Machine-learning estimates, not calculations

Formula  Theory  Remark  Result
LiGaO₂(010)–V(110) interface  ML-predicted r2SCAN+rVV10  this method failed a lab check: a work of adhesion's change between two substrates  ideal work of separation (W_sep) 2.92 J m⁻²
Cmcm LaRh(111) on R-3m Bi(0001)  ML-predicted r2SCAN+rVV10  -  separation work 1.32 J m⁻²
monoclinic Ni₃Sn₄(001)/tetragonal CoPt(100)  ML-predicted r2SCAN+rVV10  -  separation work 3.36 J m⁻²
monoclinic NbAs₂(001)/rhombohedral Al₂O₃(011̄2)  ML-predicted r2SCAN+rVV10  this method failed a lab check: work of separation  separation work 1.82 J m⁻²